Estimates from a network trained on simulations for real and hypothetical materials (not simulated directly)

[ML-r²SCAN] Ba3ReN3 (P63/m): imaginary permittivity ε″ at 633 nm = 3.2
[ML-r²SCAN] Ca4CuIn3 (P4/mmm): imaginary permittivity ε″ at 633 nm = 9.5
[ML-r²SCAN] Zr6Y2B (P-62m): imaginary permittivity ε″ at 633 nm = 23.2
[ML-r²SCAN] Zr3BiAsSe2 (C2/m): imaginary permittivity ε″ at 633 nm = 12.7
[ML-r²SCAN] Ni31As12 (P321): imaginary permittivity ε″ at 633 nm = 16.5
[ML-r²SCAN] U3Nb16Ag5 (C2/m): imaginary permittivity ε″ at 633 nm = 26.7
[ML-r²SCAN] bismuth dioxide (BiO2) (I41/amd): imaginary permittivity ε″ at 633 nm = 0.3
[ML-r²SCAN] ReTa2 (P63/mmc): imaginary permittivity ε″ at 633 nm = 29.8
[ML-r²SCAN] Y3Ir8Cu (R3m): imaginary permittivity ε″ at 633 nm = 34.3
[ML-r²SCAN] Sc2CuSiAg2S5 (I-4): imaginary permittivity ε″ at 633 nm = 3.4
[ML-r²SCAN] ScAu3Al2 (P6/mmm): imaginary permittivity ε″ at 633 nm = 13.9
[ML-r²SCAN+rVV10] Sr2Pd3SnSb4 (P-4m2): imaginary permittivity ε″ at 633 nm = 14.6
[ML-r²SCAN] Cs2Th4Fe2Ag3 (I4/mmm): imaginary permittivity ε″ at 633 nm = 16.8
[ML-r²SCAN+rVV10] BaIrY3 (Pmn21): imaginary permittivity ε″ at 633 nm = 14.0
[ML-r²SCAN] La2AuGa2 (C2/m): imaginary permittivity ε″ at 633 nm = 18.3
[ML-r²SCAN] Mg7Au (Fm-3m): imaginary permittivity ε″ at 633 nm = 10.7
[ML-r²SCAN] Ga2Pd8Pb2Se5 (C2/m): imaginary permittivity ε″ at 633 nm = 18.7
[ML-r²SCAN] CrAl (Pm-3m): imaginary permittivity ε″ at 633 nm = 17.7
[ML-r²SCAN] Sc2HfAl9 (P4/mmm): imaginary permittivity ε″ at 633 nm = 23.7
[ML-r²SCAN] Y16Mn3ReGe32 (P-6m2): imaginary permittivity ε″ at 633 nm = 21.8
[ML-r²SCAN] TiPt2Mg2 (C2/m): imaginary permittivity ε″ at 633 nm = 21.8
[ML-r²SCAN] Gd5Fe3 (P4/ncc): imaginary permittivity ε″ at 633 nm = 18.8
[ML-r²SCAN] La2RhTe3 (Pmm2): imaginary permittivity ε″ at 633 nm = 7.9
[ML-r²SCAN] Y2GaNi14Ir2 (P4mm): imaginary permittivity ε″ at 633 nm = 25.0
[ML-r²SCAN] RhAu2Zn6 (C2/m): imaginary permittivity ε″ at 633 nm = 21.0
[ML-r²SCAN] Hf2In8Pd15Ru15 (Cm): imaginary permittivity ε″ at 633 nm = 28.8
[ML-r²SCAN] Rh3Ba2Te2 (R-3m): imaginary permittivity ε″ at 633 nm = 10.8
[ML-r²SCAN] Fe3Ni5Al (Cmmm): imaginary permittivity ε″ at 633 nm = 25.6
[ML-r²SCAN] Y2V2As3 (C2221): imaginary permittivity ε″ at 633 nm = 14.4
[ML-r²SCAN] Ni8BGe2 (Immm): imaginary permittivity ε″ at 633 nm = 18.5
[ML-r²SCAN] SbAs2Sn4 (Cmmm): imaginary permittivity ε″ at 633 nm = 31.6
[ML-r²SCAN] Sr2Ni2As2N (C2/m): imaginary permittivity ε″ at 633 nm = 8.9